Surrogate-model predictions for materials that may not exist (not first-principles results):

With ML-r²SCAN+rVV10 with HSE06 band edges, we obtain for ML GaTe in contact with VSe₂ (remark: this method failed a lab check) a ΦBn of 1.41 eV.
With ML-hybrid DFT (HSE06), we obtain for BaS4O13 (space group P42) a predicted bandgap of 7.11 eV.
Calculations on Pt(111) on a Ti-ended Ti₂SC(0001) substrate with ML-r²SCAN+rVV10 (remark: this method failed a lab check) yield an interfacial cleavage energy of 5.92 J/m².
With ML-r²SCAN+rVV10, we obtain for AgMg(110) on an α-cristobalite-type SiO₂(111) substrate (remark: this method failed a lab check) an interfacial cleavage energy of 0.98 J/m².
Calculations on a crystalline VWN₂/amorphous HfO₂ gate stack, with 7 interfacial O atoms per nm² with ML-DFT (r2SCAN) (remark: a learned potential made the glass) yield an unrelaxed W_sep of 3.77 J/m².
With ML-r²SCAN+rVV10 with HSE06 band edges, we obtain for ML PtS₂ in contact with Cr(110) (remark: this method failed a lab check) a ΦBn of 1.42 eV.
Calculations on F₃N₃Y₄ (space group I2₁3) with ML-hybrid DFT (HSE06) yield a predicted bandgap of 3.26 eV.
With ML-r²SCAN+rVV10, we obtain for C₁₀H₈F₃LiN₄O (space group P1̄) a bulk modulus of 15.2 GPa.
Calculations on interstitial S in YAg2GaS4 (space group P1) with ML-hybrid DFT (HSE06) (remark: further charges may be stable) yield a (+1/0) defect level above the top of the valence band of 0.20 eV.
With ML-r²SCAN with HSE06 band edges, we obtain for Ta3Au on Si(111) (remark: this method failed a lab check) a ΦBn of 0.39 eV.
With ML-r²SCAN+rVV10, we obtain for S and Se on each other's sites in S₃SeW₂ (space group P6̄m2) (charge: 0) a total energy change on exchanging the positions of two nearby atoms of -0.17 eV.
With ML-r²SCAN+rVV10, we obtain for Cl₆Fr₂GdRb (space group Fm3̄m) an effective mass (holes) of 3.6 m₀.
Calculations on Ba migration by the vacancy mechanism in BaBi2Ta2O9 (space group Cmc21) (charge: 2, path: the easiest) with ML-r²SCAN on a learned potential's paths yield an E_mig of 4.21 eV.
Calculations on the (010) CCl₃ORb surface (space group P2₁/c) with ML-r²SCAN+rVV10 yield a surface energy σ of 0.17 J/m².
With ML-DFT (r2SCAN), we obtain for As₂LaPd₄ (space group Pm3̄) a shear modulus G of 34.1 GPa.
Calculations on an amorphous SiO₂/HfO₂ gate stack with HoO_x dipole layer with ML-DFT (r2SCAN) (remark: a learned potential made the glass; this method failed a lab check; the HfO2 is largely crystalline) yield a ΔVth of -0.340 V.